Surrogate-model predictions

| Crystal | Space group | System | Method | Remark | Result |
|---|---|---|---|---|---|
| α-quartz SiO2 | - | Nb-on-Si substitution and Nb at a site normally held by Si on neighbouring sites | ML-estimated HSE06 | shallow levels aren't counted | transition level above valence band (+1/0) 4.19 eV |
| 4H-SiC | - | H interstitial beside As replacing a C atom | estimated HSE06 | shallow levels aren't counted | E(+2/0) − E_VBM 1.21 eV |
| bixbyite Y2O3 | - | substitutional Ge on the Y site as a nearest neighbour of B on the Y sublattice | surrogate HSE06 | shallow levels aren't counted | position of the -1/-2 level above the VBM 5.05 eV |
| θ-Al2O3 | - | first-neighbour pair formed by Sr substituting for Al and one Ca atom in place of a host Al atom | ML-estimated HSE06 | shallow levels aren't counted | thermodynamic +1/0 level above the valence band 0.74 eV |
| diamond cubic Si | Fd-3m | nearest-neighbor pair of interstitial chlorine and a nickel atom occupying a silicon site | estimated HSE06 | shallow levels aren't counted | position of the 0/-1 level above the VBM 1.01 eV |
| ferroelectric orthorhombic HfO2 | - | first-neighbour pair formed by a single O vacancy and Lu on the Hf sublattice | ML-estimated HSE06 | shallow levels aren't counted | transition level for +1/0 relative to the VBM 3.94 eV |
| 2H-WSe2 | - | 1NN complex of Cd at a site normally held by W with a single F atom replacing Se | ML-HSE06 | shallow levels aren't counted | location of ε(-1/-2) above the valence band edge 1.03 eV |
| InGaZnO4 | P2/m | first-neighbour pair formed by N at a site normally held by O and Y on the Zn sublattice, an ordered alloy | estimated HSE06 | shallow levels aren't counted | transition level above valence band (+1/0) 1.43 eV |
| rutile GeO2 | - | Ge on O's site next to Zn on Ge's site | estimated HSE06 | shallow levels aren't counted | location of ε(+4/+2) above the valence band edge 1.44 eV |
| hexagonal La2O3 | - | complex of a vacancy on the O sublattice and one C atom in an interstitial position at nearest-neighbour separation | estimated HSE06 | shallow levels aren't counted | +2/0 charge-state transition energy above the VBM 3 eV |
| beta-Ga2O3 | - | 1NN complex of substitutional Ca on the Ga site with the La-on-Ga substitution | ML-HSE06 | shallow levels aren't counted | thermodynamic +1/0 level above the valence band 0.59 eV |
| wurtzite GaN | - | Hf in place of one Ga atom paired with Mn in place of one Ga atom | ML-estimated HSE06 | shallow levels aren't counted | transition level above valence band (+2/+1) 0.41 eV |
| 2H-AlN | - | C on the N sublattice directly beside Ga at a site normally held by N | ML-HSE06 | shallow levels aren't counted | 0/-1 charge-state transition energy above the VBM 3.07 eV |
| tetragonal rutile SnO2 | - | Na_i defect as a nearest neighbour of an extra Mn atom between lattice sites | estimated HSE06 | shallow levels aren't counted | (+4/+3) level measured from the valence band maximum 0.87 eV |
| zinc-blende AlAs | F-43m | Fe_i defect with a vacancy on the Al sublattice as its nearest neighbour | ML-predicted HSE06 | shallow levels aren't counted | transition level above valence band (0/-1) 0.79 eV |
| HfSiO4 | I41/amd | nearest-neighbor pair of Zn substituting for Si and Ge replacing a Si atom | ML-estimated HSE06 | shallow levels aren't counted | transition level above valence band (+1/0) 0.55 eV |
| bixbyite In2O3 | - | nearest-neighbor pair of substitutional yttrium on the indium sublattice and substitutional nitrogen on the oxygen sublattice | ML-estimated HSE06 | shallow levels aren't counted | transition level above valence band (0/-1) 2.04 eV |
| bulk 2H-WS2 | - | vacancy of W next to interstitial Fe | ML-estimated HSE06 | shallow levels aren't counted | transition level above valence band (0/-1) 0.51 eV |
| Hf0.5Zr0.5O2 in hafnia's polar orthorhombic form, with Hf and Zr in alternate (001) planes | - | Hf_i-Na_i pair | ML-predicted HSE06 | shallow levels aren't counted | location of ε(+1/0) above the valence band edge 4.82 eV |
| zircon, ZrSiO4 | - | F on the O site next to interstitial K | surrogate HSE06 | shallow levels aren't counted | position of the +2/0 level above the VBM 4.81 eV |
| diamond | - | nearest-neighbor pair of a Si atom occupying a C site and a Mo_C substitution | ML-estimated HSE06 | shallow levels aren't counted | transition level above valence band (0/-1) 4.72 eV |
| cubic Sc2O3 | Ia-3 | Ba in place of one Sc atom paired with In at a Sc site | ML-estimated HSE06 | shallow levels aren't counted | transition level above valence band (+2/+1) 0.15 eV |